Machine-learned estimates follow: all values approximate what the named method would give, and none is a calculation or measurement. Some random noise has been added.

Modelling a vacancy whose nearest neighbours include one Zn and two S in silicon (remark: all defects neutral) with ML-predicted HSE06, one finds that the total binding energy is 7.2 eV.
The table lists the ML-predicted r2SCAN relaxed work of separation for TiN(001) deposited over 13.7 atoms/nm² of B on Ti-ended TiB2(0001) (aluminium diboride structure) (remark: not checked against measurements) as 2.16 J/m².
ML-predicted r2SCAN segregation energy (negative when the best interface site is more stable than a site inside the semiconductor) for ZrGe on Si(001) with an interstitial Fe atom at the interface (remark: an idealized interface): -2.30 eV.
Entry for substitutional Al placed at the ScPd3-on-Si(111) interface (remark: an idealized interface): ML-predicted r2SCAN interfacial segregation energy = -1.41 eV.
For an interface holding 0.75 ML of N between Mg(0001) and ζ-Fe2N-type Mo2C(111) (remark: this method has passed no lab check, and failed one on pairs that react), we find the ML-predicted r2SCAN+rVV10 relaxed separation work (lower of the values for leaving the impurity on the film or on the substrate) to be 2.89 J/m2.
For a substitutional Zn atom at the buried interface of Ni2B-covered Si(111) (remark: an idealized interface), ML-predicted r2SCAN gives the segregation energy (dopant energy at the best interface site minus that inside the semiconductor) as -1.3 eV.
Property: relaxed separation work; system: the Bi(0001)/NiSi2(110) (fluorite structure) junction incorporating F impurities at 1.3e15 cm⁻² (remark: this method has passed no lab check, and failed one on pairs that react); ML-predicted r2SCAN+rVV10 value: about 0.5 J/m².
